The following values are all machine-learning estimates of the named functional's results, rather than calculations or measurements. Some random noise has been added.

ML-r2SCAN interfacial work of separation (both surfaces relaxed, impurity retained by the one that binds it more strongly) for Sn(100) bonded to rock salt-type HfC(001) with 3.7 atoms of N per square nanometre in between (remark: not checked against measurements): 0.9 J/m².
Within the ML-HSE06 approximation, the defect-defect binding energy for the Si_N substitutional defect as a nearest neighbour of the Pt_i defect in AlN (remark: all defects neutral) takes the value 6.2 eV.
The ML-r2SCAN result for the interface segregation energy of amorphous TiO2 on Si(001) with substitutional Zn at the interface (remark: an idealized interface; a learned potential made the glass) is about -0.3 eV.
Our ML-r2SCAN estimate of the interfacial segregation energy (energy at the preferred interface site, taking the semiconductor interior as zero) for substitutional Sn on the Ge site where Y3Si5 meets Ge(111) (remark: an idealized interface) is 0.00 eV.
The short answer is that the ML-r2SCAN solute segregation energy (energy with the dopant at its preferred interface site less that with it in the semiconductor) for one Cu atom in an interstitial position at the interface that Si(001) forms with YRh (remark: an idealized interface) is about -1.8 eV.
Question: For an interstitial O atom in the first coordination shell of a single S interstitial in SiGe, ordered as zinc blende (the real alloy is random), what is the defect binding energy (pair and separate parts all uncharged, positive means bound) in ML-HSE06? Answer: about 0.7 eV.
What does ML-HSE06 give for the binding energy (separated minus paired, all defects neutral) of an extra C atom between lattice sites and a single Br atom replacing O in adjacent positions in the hexagonal La2O3 lattice? about 2.3 eV.
For reference, the ML-HSE06 neutral-state binding energy for the Na-on-B substitution with an extra Cl atom between lattice sites as its nearest neighbour in BN (P63/mmc) is about 2.4 eV.
Based on ML-HSE06, the neutral-pair binding energy (positive when the pair is more stable than its separate neutral parts) for interstitial Sc adjacent to one Ni atom in place of a host Si atom in SiGe (F-43m) is estimated at 2.12 eV.
